# Output of a DFT surrogate for real and hypothetical materials

When Au diffusing interstitially in La$_3$In$_3$Si$_7$Ge$_4$Au$_8$ (P-1, triclinic) (path: the easiest) is calculated with ML-r2SCAN on a learned potential's paths, the migration barrier E$_m$ is 0.51 eV.
When ScIn$_3$O$_6$ (P2$_1$/m, monoclinic) is calculated with ML-r2SCAN+rVV10, the formation energy per atom is -2.35 eV/atom.
We ran ML-r²SCAN on Ti$_8$Nb$_2$FeSb$_5$ (I422, tetragonal) and found that its predicted band gap is 0.00 eV.
When YH2 on H-terminated diamond(001) is calculated with ML-r²SCAN, the interfacial energy γ is 1.26 J/m².